Estimated by a model fitted to DFT

ML-predicted r²SCAN+rVV10 predicts that Fm-3m LaTe(100)/Fm-3m Al(111) has a work of separation of 1.12 J/m². ML-predicted r²SCAN+rVV10 predicts that Fm-3m PtIn2(111)/R-3m RbTmS2(10-14) (remark: this method failed a lab check: work of separation) has a work of separation of 0.81 J/m². ML-predicted r²SCAN+rVV10 gives P42/mnm RuO2(101)/Cmce Ga(001) a work of separation of 1.72 J/m². ML-predicted r²SCAN+rVV10 predicts that I41/amd Sn(110)/P63/mmc Ti3Al(0001) has a work of separation of 2.59 J/m². ML-predicted r²SCAN+rVV10 predicts that Pm-3m TiRe(110)/Fm-3m Li2Se(111) (remark: this method failed a lab check: work of separation) has a work of separation of 0.86 J/m². ML-predicted r²SCAN+rVV10 gives F-43m LiZnP(110) on Fm-3m Rb2O(110) a work of separation of 1.03 J/m². ML-predicted r²SCAN+rVV10 gives Ti-ended Ti2GaC(0001) (211 MAX type) covered by Pt3Sn(111) (remark: this method has passed no lab check, and failed one on pairs that react) a work of separation of 4.96 J/m². ML-predicted r²SCAN+rVV10 predicts that P63/mmc Be(0001) on P42/mnm TiO2(110) (remark: this method failed a lab check: work of separation) has a work of separation of 1.28 J/m². ML-predicted r²SCAN+rVV10 gives Pm-3m FeRh(100)/I-4 ZnGa2Te4(100) (remark: this method failed a lab check: work of separation) a work of separation of 1.48 J/m². ML-predicted r²SCAN+rVV10 predicts that Fdd2 Ba3P4(110)/F-43m GaSb(110) has a work of separation of 0.6 J/m². ML-predicted r²SCAN+rVV10 predicts that Pm-3m FeRh(100)/Fm-3m ScSe(100) has a work of separation of 1.82 J/m². ML-predicted r²SCAN+rVV10 gives I4/mmm TiAl3(112)/R-3 ZnPtF6(01-12) (remark: this method failed a lab check: work of separation) a work of separation of 3.38 J/m². ML-predicted r²SCAN+rVV10 gives Pm-3n Nb3Au(100) on Cmcm InPO4(011) (remark: this method failed a lab check: work of separation) a work of separation of 2.55 J/m². ML-predicted r²SCAN+rVV10 gives In2O3(01−12) (corundum structure) covered by Au(001) (remark: this method failed a lab check: a work of adhesion's change between two substrates) a work of separation of 1.31 J/m². ML-predicted r²SCAN+rVV10 gives Pm-3m LaCd(100) on P6/mmm LaCu2(10-10) a work of separation of 2.63 J/m². ML-predicted r²SCAN+rVV10 predicts that R-3c Ti2O3(0001) on R-3 ZnTiO3(0001) (remark: this method failed a lab check: work of separation) has a work of separation of 3.11 J/m². ML-predicted r²SCAN+rVV10 predicts that P-31m Ta2N(0001) on Pm-3m TiIr3(100) has a work of separation of 7.18 J/m². ML-predicted r²SCAN+rVV10 gives Pm-3n Mo3Ge(100) on Fm-3m KCl(100) (remark: this method failed a lab check: work of separation) a work of separation of 0.61 J/m². ML-predicted r²SCAN+rVV10 gives Pnma CaZrO3(100) on Cc Ga2Se3(010) a work of separation of 1.03 J/m². ML-predicted r²SCAN+rVV10 predicts that Pm-3m LaB6(111) on P63/mmc La(0001) has a work of separation of 2.21 J/m². ML-predicted r²SCAN+rVV10 predicts that P-43m Cu3NbS4(100)/I4/mmm K2HgO2(001) has a work of separation of 0.79 J/m². ML-predicted r²SCAN+rVV10 gives P4/nmm ZrSiS(001) on Fm-3m Co2MnSi(211) a work of separation of 1.52 J/m². ML-predicted r²SCAN+rVV10 predicts that Pm-3m TiIr3(100)/P-62m Pt2Ge(10-10) has a work of separation of 4.92 J/m². ML-predicted r²SCAN+rVV10 gives Pm-3m LuMg(110) on Im-3m Na(110) a work of separation of 0.99 J/m². ML-predicted r²SCAN+rVV10 predicts that Si3N4(0001) (α-silicon nitride structure) covered by Nb(110) (remark: this method failed its lab check) has a work of separation of 2.99 J/m². ML-predicted r²SCAN+rVV10 gives R-3m B(01-12) on R-3c InBO3(10-14) a work of separation of 2.78 J/m². ML-predicted r²SCAN+rVV10 predicts that P6/mmm NbAu2(11-20)/Fm-3m CaSe(100) (remark: this method failed a lab check: work of separation) has a work of separation of 1.3 J/m². ML-predicted r²SCAN+rVV10 gives P63/mmc Hf(10-11)/Im-3m Mo(110) a work of separation of 4.87 J/m². ML-predicted r²SCAN+rVV10 predicts that Pm-3m NdHg(110)/Fd-3m LuRh2(110) has a work of separation of 3.12 J/m². ML-predicted r²SCAN+rVV10 gives Cmcm Sr2Ta2O7(010)/P21/c LaTaO4(001) a work of separation of 1.45 J/m². ML-predicted r²SCAN+rVV10 predicts that P3121 IrGe4(0001)/I41/amd TiO2(101) (remark: this method failed a lab check: work of separation) has a work of separation of 0.76 J/m². ML-predicted r²SCAN+rVV10 predicts that P42/mnm RuO2(110)/Fm-3m CaS(100) (remark: this method failed a lab check: work of separation) has a work of separation of 0.97 J/m².